Values estimated by a neural network for materials that may not exist:

ML-r2SCAN gives aluminum nitride (000-1) with a Cu3Se2 overlayer an areal energy density of the interface of 1.64 J/m2. ML-r2SCAN predicts that silicon (001) with a Hf5Sn3 overlayer, with La segregation has an areal energy density of the interface of 0.14 J/m2. ML-r2SCAN gives silicon (001) with a RuSb overlayer, with Ca segregation an areal energy density of the interface of -0.23 J/m2. ML-r2SCAN gives InGaP2 (001) with a ruthenium overlayer an areal energy density of the interface of 0.60 J/m2. ML-r2SCAN gives diamond (110) with a strontium monosilicide overlayer an areal energy density of the interface of 3.95 J/m2. ML-r2SCAN gives zinc telluride (110) with a Nb2Se3 overlayer an areal energy density of the interface of 0.70 J/m2. ML-r2SCAN predicts that AlGaAs2 (110) with a TiPt8 overlayer has an areal energy density of the interface of -0.07 J/m2. ML-r2SCAN gives ZrOs on Si(001), with segregated Ge an areal energy density of the interface of 0.72 J/m2.